Estimated by a model fitted to DFT

Calculations on a SrCN<sub>2</sub> (01-12) [R-3m]/CoAsS (120) [Pca2<sub>1</sub>] stack with ML-estimated r2SCAN+rVV10 yield a work of separation of 0.61 J/m².
With ML-estimated r2SCAN+rVV10, we obtain for P4/mmm PdHg(110) on P21/c As2S3(010) (remark: this method failed a lab check: work of separation) a work of separation of 0.64 J/m².
Calculations on Fm-3m PtSn2(110) on Fddd BaAu2P4(001) with ML-estimated r2SCAN+rVV10 (remark: this method failed a lab check: work of separation) yield a work of separation of 1.22 J/m².
Calculations on a CuS (0001) [P6<sub>3</sub>/mmc]/NbGa<sub>3</sub> (101) [I4/mmm] stack with ML-estimated r2SCAN+rVV10 yield a work of separation of 1.78 J/m².
Calculations on Pm-3m YPd3(100) on Pm-3m FeRh(110) with ML-estimated r2SCAN+rVV10 yield a work of separation of 3.55 J/m².
With ML-estimated r2SCAN+rVV10, we obtain for Pm-3n Nb3Au(100) on Pm-3m TbMg(110) a work of separation of 2.77 J/m².
With ML-estimated r2SCAN+rVV10, we obtain for a HfB<sub>12</sub> (110) [Fm-3m]/K<sub>2</sub>Se (110) [Fm-3m] stack (remark: this method failed a lab check: work of separation) a work of separation of 1.63 J/m².
Calculations on a Nb<sub>3</sub>Sn (111) [Pm-3n]/Co<sub>2</sub>AlSi<sub>2</sub> (0001) [P-3m1] stack with ML-estimated r2SCAN+rVV10 yield a work of separation of 3.87 J/m².
With ML-estimated r2SCAN+rVV10, we obtain for a CaAg (010) [Cmcm]/CoPt (101) [P4/mmm] stack a work of separation of 2.67 J/m².
Calculations on Fddd TiSi2(111) on I4/mmm Li2CN2(100) with ML-estimated r2SCAN+rVV10 (remark: this method failed a lab check: work of separation) yield a work of separation of 0.58 J/m².
Calculations on RuAl(110) on Ga2O3(010) (β-gallia structure) with ML-estimated r2SCAN+rVV10 (remark: this method failed a lab check: a work of adhesion's change between two substrates) yield a work of separation of 2.39 J/m².
With ML-estimated r2SCAN+rVV10, we obtain for a Nb (110) [Im-3m]/Cu<sub>3</sub>NbSe<sub>4</sub> (110) [P-43m] stack (remark: this method failed a lab check: work of separation) a work of separation of 1.87 J/m².
Calculations on an IrAs<sub>3</sub> (100) [Im-3]/PbTiO<sub>3</sub> (210) [P4mm] stack with ML-estimated r2SCAN+rVV10 yield a work of separation of 0.9 J/m².
Calculations on P-3c1 Mg4Ta2O9(0001) on Fm-3m ThO2(111) with ML-estimated r2SCAN+rVV10 yield a work of separation of 0.86 J/m².
Calculations on P6/mmm ThIr5(0001) on P63/mmc MoTe2(0001) with ML-estimated r2SCAN+rVV10 (remark: this method failed a lab check: work of separation) yield a work of separation of 1.86 J/m².
With ML-estimated r2SCAN+rVV10, we obtain for a Pd (111) [Fm-3m]/MoO<sub>2</sub> (10-1) [P2<sub>1</sub>/c] stack a work of separation of 1.79 J/m².